Surrogate-model predictions

ML-predicted r²SCAN+rVV10 run on NbIr3(110) grown on SrAgP(10-10) (remark: this method failed a lab check: work of separation) finished: W_sep = 2.4 J m⁻²
ML-predicted r²SCAN+rVV10 run on LaPt2(110) grown on SrTl(110) finished: W_sep = 2.1 J m⁻²